Surrogate-model predictions.

With ML-PBEsol, we obtain for the (100) surface of TiNbRu4B2 [P4/mmm] a vacuum work function of 4.6 eV.
Calculations on YGe<sub>3</sub>(131) surface [Cmcm, No. 63] with ML-r2SCAN yield a vacuum work function of 3.9 eV.
Calculations on AuSn<sub>2</sub>(100) surface [Pbca, No. 61] with ML-r2SCAN yield a vacuum work function of 4.4 eV.
With ML-r2SCAN, we obtain for the (01-11) surface of Ta3Hg2B4 [P-3m1] a vacuum work function of 4.4 eV.
Calculations on Zr<sub>6</sub>Sc<sub>12</sub>Sn<sub>3</sub>Bi<sub>3</sub>N<sub>5</sub>(0001) surface [P3, No. 143] with ML-r2SCAN yield a vacuum work function of 3.8 eV.
With ML-r2SCAN, we obtain for the (212) surface of TiPd2Ag [P4/mmm] a vacuum work function of 4.3 eV.
With ML-r2SCAN, we obtain for Ta<sub>2</sub>Mg(321) surface [I4/mcm, No. 140] a vacuum work function of 3.9 eV.
With ML-r2SCAN, we obtain for IrPbSn(100) surface [F-43m, No. 216] a vacuum work function of 4.3 eV.